* barium ruthenium oxide (Ba$_{3}$Ru$_{2}$O$_{8}$) (C2/m, #12): ML-r2SCAN electron effective mass 6.4 m₀